# Surrogate-model predictions for materials that may not exist (not simulated directly)

## monoclinic InGa<sub>7</sub>N<sub>8</sub> (indium gallium nitride) in Cm, no. 8, tin incorporated on the gallium sublattice (Sn<sub>Ga</sub>)
ML-DFT-HSE06 results
remark: further charges may be stable
(0/+) defect level above the top of the valence band: 2.70 eV

## rhombohedral NaNdS<sub>2</sub> (sodium neodymium sulfide) in R-3m, no. 166, missing sulfur atom (V<sub>S</sub>)
ML-DD-RSH-CAM results
remark: further charges may be stable; 4f levels left out
(0/+) defect level above the top of the valence band: 3.31 eV

## orthorhombic SnSi<sub>5</sub> (tin silicide) in Imm2, no. 44, phosphorus incorporated on the silicon sublattice (P<sub>Si</sub>)
ML-r2SCAN with HSE06 band edges results
remark: further charges may be stable
(0/+) defect level above the top of the valence band: 0.81 eV

## CsAlTe2 in I-42d, interstitial Te
ML-r2SCAN+rVV10 with HSE06 band edges results
remark: further charges may be stable
(0/+) defect level above the top of the valence band: 0.42 eV